two-layer WSe₂ (bulk space group 160) was studied in ML-r²SCAN+rVV10 (remark: this method failed a lab check), where its work of adhesion (Wad) equals 0.35 J/m2.
Within ML-r²SCAN+rVV10, bilayer Nb₂Se₃ (remark: this method failed a lab check) is found to have a work of adhesion (Wad) of 0.37 J/m2.